Machine-learning estimates for possibly hypothetical materials

VPt3 on F-terminated diamond(001)
functional: ML-r²SCAN with HSE06 band edges
remark: this method failed a lab check
p-type Schottky barrier: 3.81 eV

Mo2S3 on InAs(001)
functional: ML-r²SCAN with HSE06 band edges
remark: this method failed a lab check
p-type Schottky barrier: 0.57 eV

film of MgIn on ZnO(0001)
functional: ML-r²SCAN with HSE06 band edges
remark: this method failed a lab check
p-type Schottky barrier: 2.93 eV

film of ScB12 on GaN(0001)
functional: ML-r²SCAN with HSE06 band edges
remark: this method failed a lab check
p-type Schottky barrier: 2.16 eV

film of Y5Si3 on ZnO(10-10)
functional: ML-r²SCAN with HSE06 band edges
remark: this method failed a lab check
p-type Schottky barrier: 2.77 eV

film of RhSn on Cd2SeTe(001)
functional: ML-r²SCAN with HSE06 band edges
remark: this method failed a lab check
p-type Schottky barrier: 0.96 eV

film of NiSb on InAs(100)
functional: ML-r²SCAN with HSE06 band edges
remark: this method failed a lab check
p-type Schottky barrier: 0.56 eV

film of VNi3 on Ge(100)
functional: ML-r²SCAN with HSE06 band edges
remark: this method failed a lab check
p-type Schottky barrier: 0.07 eV

Y2C on ZnO(0001)
functional: ML-r²SCAN with HSE06 band edges
remark: this method failed a lab check
p-type Schottky barrier: 2.77 eV

film of W on AlN(000-1)
functional: ML-r²SCAN with HSE06 band edges
remark: this method failed a lab check
p-type Schottky barrier: 3.25 eV

MoNi4 on Si(110), with segregated Zn
functional: ML-r²SCAN with HSE06 band edges
remark: this method failed a lab check
p-type Schottky barrier: 0.52 eV

Er3Si5 on N-terminated diamond(001)
functional: ML-r²SCAN with HSE06 band edges
remark: this method failed a lab check; 4f levels left out
p-type Schottky barrier: 1.97 eV

film of GdSi on AlN(0001)
functional: ML-r²SCAN with HSE06 band edges
remark: this method failed a lab check; 4f levels left out
p-type Schottky barrier: 3.67 eV

film of NbPt2 on diamond(110)
functional: ML-r²SCAN with HSE06 band edges
remark: this method failed a lab check
p-type Schottky barrier: 1.04 eV

film of YAg on 3C-SiC(110)
functional: ML-r²SCAN with HSE06 band edges
remark: this method failed a lab check
p-type Schottky barrier: 1.55 eV

film of CaSi2 on CdSe(10-10)
functional: ML-r²SCAN with HSE06 band edges
remark: this method failed a lab check
p-type Schottky barrier: 1.81 eV

Ta3B4 on AlN(0001)
functional: ML-r²SCAN with HSE06 band edges
remark: this method failed a lab check
p-type Schottky barrier: 2.80 eV

film of RhSn on AlGaN2(0001)
functional: ML-r²SCAN with HSE06 band edges
remark: this method failed a lab check
p-type Schottky barrier: 2.59 eV

film of V3Ge on Ge(100)
functional: ML-r²SCAN with HSE06 band edges
remark: this method failed a lab check
p-type Schottky barrier: 0.04 eV

film of Zr5Pb3 on Si(110), with Pt segregation
functional: ML-r²SCAN with HSE06 band edges
remark: this method failed a lab check
p-type Schottky barrier: 0.63 eV

film of HfZn2 on AlN(10-10)
functional: ML-r²SCAN with HSE06 band edges
remark: this method failed a lab check
p-type Schottky barrier: 3.13 eV

film of NbGe2 on ZnO(000-1)
functional: ML-r²SCAN with HSE06 band edges
remark: this method failed a lab check
p-type Schottky barrier: 2.28 eV

RuZn3 on GaN(0001)
functional: ML-r²SCAN with HSE06 band edges
remark: this method failed a lab check
p-type Schottky barrier: 2.10 eV

film of TiRe on diamond(110)
functional: ML-r²SCAN with HSE06 band edges
remark: this method failed a lab check
p-type Schottky barrier: 1.02 eV